Estimates, from a fitted model

# ML-estimated formation enthalpy [eV per atom]; ML-estimated Young's modulus [gigapascals]; ML-estimated fusion temperature [K]
Rb3TbCl6 -2.42, 19.8, 1073
InKO2 -1.87, 136, 1837
SrCe0.98Y0.02O2.975 (Pnma) -3.53, 145, 2193
Ni6Ga5Si -0.45, 146, 1274
Al5Ce -0.34, 116, 1488
SiGeO4 -2.56, 83, 1429
lithium chlorate -0.78, 38.6, 498
Sr2WSe5 (Pnma) -1.27, 44.5, 1336